Estimates, from a fitted model

For each compound: ML-estimated high-frequency dielectric constant; ML-estimated band gap [eV]
Al0.64In0.13Fe0.23Bi0.04N0.96: 5.6 2.16
Ho2Tl2In2Se3S4: 7.0 1.90
HoVS4 (I41/amd): 7.0 1.61
AsIrCl7: 4.1 2.17
Al0.4In0.6N: 5.3 2.38
Nd2MgO4: 4.2 4.97
PtSc2Se5Sr: 9 1.01
Sr2Ge2Bi12CO26: 5.2 3.21
GdCuO3: 9 1.12
NaZr2O5 (Pmmn): 3.7 5.17
Sn2P5F29: 2.0 6.90
BaSiP2: 8 1.85
In6Co3Rh2S15: 9 1.07
P0.8O0.2: 6.8 1.62
Ta2S2(Se2S5)(SeS3)2: 6.4 1.52
CoBr3: 5.2 1.76
YNbO3: 6.0 1.40
Ba4O12P2W: 3.2 3.96
Rb0.99K0.01F: 1.9 10.13
SrTi3Fe6O16: 5.8 1.78
BaCo2O4: 4.7 1.22
Li3Sr2NbN4: 5.3 2.58
Si0.4C0.6O2: 2.2 8.21
Ag2NiSnS4: 9 1.24
CrSe3: 12 0.51
ordered InSb0.5P0.5: 12 0.58
BaGdAlO4: 3.7 6.08
YCuO3: 5.5 1.67
Sn3MgNb2O9: 5.4 2.56
PtBr2 (C2/c): 5.9 1.84
In1.98Sn0.02O3.01: 4.0 3.45
Cl3Co: 4.4 2.27